# Learned estimates of DFT results

compound & space group & case & method & remark & result \\
\hline
monolayer GaTe on a CuZn(110) electrode & - & - & ML-r²SCAN+rVV10 with HSE06 band edges & this method failed a lab check & Schottky barrier Φn 0.6 eV \\
amorphous As74Ta13La13 oxide & - & - & an ML model of a learned potential & - & ρ 4.5 g/cc \\
ScNb2N2 & P-3m1 & (10-10) surface & ML-r²SCAN & - & surface energy σ 2.4 J/m² \\
Sc2Ti4Si4GeO21 & P2/c & - & ML-B3LYP & - & optical dielectric constant 3.8 \\
Fe3Ge on 3C-SiC(001) & - & - & ML-r²SCAN with HSE06 band edges & this method failed a lab check & Schottky barrier Φn 0.4 eV \\
SeMoO₆ & Amm2 & F incorporated on the O sublattice (F_O) & ML-r²SCAN with HSE06 band edges & further charges may be stable & charge-state transition level (+/0) referenced to the VBM 2.3 eV \\
NaIrS2 & P-3m1 & interstitial H & an ML model of the study of a defect (r²SCAN, against HSE06's band edges) & further charges may be stable & defect formation energy E_f (EF at midgap, most favorable chemical potentials) 2.1 eV \\
PtSi–3C-SiC(001) interface & - & - & ML-r²SCAN & - & interface energy E_int 1.1 J/m² \\
In₂AlAs₃ & C2 & - & ML-HSEsol & without LO-TO splitting & highest phonon wavenumber at q = 0 (without LO–TO splitting) 361 cm-1 \\
GaN covered by a-Lu₀.₆La₀.₄O₁.₅ & - & - & ML-r²SCAN with hybrid band edges & a learned potential made the glass; this method failed a lab check & Ec(insulator) - Ec(semiconductor) 1.6 eV \\
AlZn₁₄Ru₂O & R3m & - & ML-r²SCAN & - & plasma energy ħω_p 3.2 eV \\
Ba4Ti3O10 & C2/m & - & ML-r²SCAN+U & - & predicted Eg 2.8 eV \\